Estimates for ideal, clean interfaces

Formula  Theory  Remark  Work of separation [J/m²]
B2 SmRh(110)/monoclinic In2Ge2O7(010) interface  ML-predicted r2SCAN+rVV10  this method failed a lab check: work of separation  2.8
I4/mcm Ir3Si(101) on P63/m AcCl3(10-10)  ML-predicted r2SCAN+rVV10  this method failed a lab check: work of separation  0.6
cubic SrMg(110)/cubic ThN(100) interface  ML-predicted r2SCAN+rVV10  -  1.2
orthorhombic Ag3Sn(021)/hexagonal SrAg5(10-10) interface  ML-predicted r2SCAN+rVV10  -  1.9
tetragonal WB(001)/tetragonal PrOI(001) interface  ML-predicted r2SCAN+rVV10  this method failed a lab check: work of separation  0.3
hexagonal Co(0001)/cubic ZnS(110) interface  ML-predicted r2SCAN+rVV10  this method failed a lab check: work of separation  1.6
α-W(110)/tetragonal ZnCN2(110) interface  ML-predicted r2SCAN+rVV10  this method failed a lab check: work of separation  1.5
cubic YPt3(100)/NaCl-type KH(100) interface  ML-predicted r2SCAN+rVV10  this method failed a lab check: work of separation  1.7
NiAl(110)–wolframite-type InTaO4(−111) interface  ML-predicted r2SCAN+rVV10  this method failed a lab check: a work of adhesion's change between two substrates  1.3
body-centered cubic Na(100)/tetragonal AgLaOS(102) interface  ML-predicted r2SCAN+rVV10  this method failed a lab check: work of separation  0.8
orthorhombic ScGe(111)/WC-type ZrTe(10-10) interface  ML-predicted r2SCAN+rVV10  -  0.8
tetragonal Ta2Ni(110)/monoclinic Ag2ZnSiO4(010) interface  ML-predicted r2SCAN+rVV10  this method failed a lab check: work of separation  3.5
orthorhombic ScSi(001)/orthorhombic ZrGe2(001) interface  ML-predicted r2SCAN+rVV10  -  2
Fd-3m YIr2(110) on Pmc21 AlGaN2(010) [wurtzite (10-10)]  ML-predicted r2SCAN+rVV10  this method failed a lab check: work of separation  2.4
cubic V3Sn(110)/cubic BaSnO3(110) interface  ML-predicted r2SCAN+rVV10  this method failed a lab check: work of separation  3.9
Fm-3m Ag(111) on P42/n Nb3Si(100)  ML-predicted r2SCAN+rVV10  -  2.4